Machine-learning estimates for real and hypothetical materials (not first-principles results)

RhAlO₃ [P6₃/mmc, no. 194]
functional: ML-DFT-r2SCAN
electronic polarizability volume: 6.9 Å³ per formula unit

film of PdH on GaN(0001̄)
functional: ML-r2SCAN with HSE06 band edges
remark: this method failed a lab check
p-type barrier height: 1.98 eV

Y₄HgO₇ [C2/c, no. 15]
functional: ML-DFT-r2SCAN
dimensionless Fröhlich coupling strength for electrons: 2.76

ZnMgC₂N₄ [P2₁, no. 4], at a temperature of 300 K
functional: ML-DFT-r2SCAN
lattice thermal conductivity κ_L: 6.0 W m-1 K-1

BiLiSrBa [Fdd2, no. 43]
functional: ML-r2SCAN+rVV10 and r2SCAN
maximum squared thickness-shear coupling factor: 1.2 %

MgCdS2 [Cm]
functional: ML-DFT-r2SCAN
maximum longitudinal piezoelectric voltage coefficient: 94 mV m/N

BeMgSr₃GeS₆ [Pmn2₁, no. 31]
functional: ML-r2SCAN and r2SCAN+rVV10
maximum polar-mode LO frequency ω_LO: 583 cm⁻¹

Zr4CoRu3 [P4/mmm]
functional: ML-DFT-r2SCAN
ω_p,max: 4.18 eV

MnV3O8 [C2]
functional: ML-r2SCAN+U and HSE06
maximum shear piezoelectric response d_shear: 13.9 pC/N

TiNbTaOx glass (Ti:Nb:Ta = 41:38:21)
functional: ML-r2SCAN+rVV10
remark: a learned potential made the glass
⟨CN_cation⟩: 5.59

MoNbPd₂ [Immm, no. 71]
functional: ML-DFT-r2SCAN
interband imaginary permittivity ε″ at 1.25 eV: 40.9

TiHf₂O₆ [P4₂/mnm, no. 136]
functional: ML-r2SCAN+rVV10
density of states effective mass of holes: 1.88 m_e

CdSc₂Te₄ [I4̄2d, no. 122]
functional: ML-r2SCAN+rVV10
m_n* parallel to the (001) plane: 0.91 m_e

W₃Pb₅Sr₆Cu₂O₂₄ [C2/m, no. 12]
functional: ML-r2SCAN+U
highest magnetic moment on any atom: 0.68 μ_B

Mg₂P₂IrRu [Pnma, no. 62]
functional: ML-DFT-r2SCAN
interband imaginary permittivity ε″ at 5 eV: 9.4

PrAg2Ge2 [I4/mmm]
functional: ML-DFT-r2SCAN
minimum unscreened plasma energy over polarizations: 4.14 eV